ML-DFT-HSE06 predicts that La₃In₅Ge₆MoO₁₈ (space group P2₁) has an estimated band gap of 1.6 eV.
ML-DFT-HSE06 gives MgCo3Fe8O16 (space group P-4m2) an estimated band gap of 2.0 eV.
ML-DFT-HSE06 gives In₂SiCl₆ (space group Fm3̄m) an estimated band gap of 3.4 eV.
ML-DFT-HSE06 gives FeGe₄ (space group P2₁/c) an estimated band gap of 0.0 eV.
ML-DFT-HSE06 predicts that Ho4GaSbS9 (space group Aea2) (remark: 4f levels left out) has an estimated band gap of 3.1 eV.
ML-DFT-HSE06 predicts that magnesium hexafluorotitanate (space group I4/mmm) has an estimated band gap of 6.6 eV.
ML-DFT-HSE06 gives Sr₂TaNi₂(PO₄)₄ (space group P1) an estimated band gap of 1.9 eV.
ML-GW (G0W0@r2SCAN) gives Tl₂Ag₂GeTe₄ (space group Fmm2) an estimated band gap of 0.8 eV.